Estimates, from a fitted model

ML-estimated bulk modulus K [gigapascals]:
Ag0.2Te2Pd0.8: 64
Ba2TaVO6: 158
HoAs5: 62
Ir0.05Pd0.95RhO2: 199
YbSb2Rh2: 115
Au0.33Pd0.67Te2: 60
Nb3O4: 221
Mn2.91Sn1.09: 63
CaMg(GeO3)2: 107
Al0.16P0.64Co6.32W0.88: 226
Be3Ge6Rh2O18: 112
HB2: 44.9
Ta0.2W0.8: 290
AuGd3Na6O15Pd3: 98
Mg2ZnF6: 98
Ti0.92Ni4Sb5.1Sn6.9: 86
CaSbFeF: 65
Mn2.43Fe0.47Ca0.12Al1.98Si2.4Ge0.6O12: 178
DyNiHg3Pt3: 136
MnO7Sc4: 178
Er2MgH8: 73
FeCrS2: 74
Be3Fe2Ge6O18: 132
SiIr2Sb2: 162